{"formula": "lithium calcium tantalum oxide Li₂CaTa₂O₇", "sg": "I4/mmm", "xc": "ML-DFT (r2SCAN)", "conduction-band effective mass [m_e]": 0.49}
{"formula": "barium titanate/Ba₀.₅Ca₀.₅Sn₀.₇₅Ti₀.₂₅O₃ heterostructure, (001) orientation, at the in-plane lattice constant of SrTiO₃", "xc": "an ML model of a dielectric-dependent hybrid + spin-orbit coupling", "remark": "this method failed a lab check", "valence band lineup (BaTiO₃ measured from Ba₀.₅Ca₀.₅Sn₀.₇₅Ti₀.₂₅O₃) [eV]": 0.89}
{"formula": "SnTe homobilayer", "xc": "ML-r2SCAN+rVV10", "remark": "this method failed a lab check", "ideal work of separation [J/m2]": 0.387}
{"formula": "Sr₂SiSe₂S₂", "sg": "I422", "xc": "ML-r2SCAN+rVV10", "remark": "without LO-TO splitting", "maximum zone-center phonon frequency (no LO-TO splitting) [cm⁻¹]": 503}
{"formula": "copper zirconium selenide Cu₂ZrSe₃", "sg": "C2/m", "case": "(001) facet", "xc": "ML-r2SCAN+rVV10", "specific surface energy [J/m2]": 0.37}
{"formula": "I-42m Cu2HgGeS4(110) on C2/c Nb2O5(100)", "xc": "ML-r2SCAN+rVV10 with HSE06 band edges", "valence band lineup (Cu₂HgGeS₄ measured from Nb₂O₅) [eV]": 2.92}
{"formula": "CuNi₁₄Au intermetallic", "sg": "P4/mmm", "xc": "ML-DFT (r2SCAN)", "predicted band gap [eV]": 0.00}
{"formula": "NbRhPt intermetallic", "sg": "I4mm", "case": "(100) facet", "xc": "ML-DFT (r2SCAN)", "specific surface energy [J/m2]": 2.39}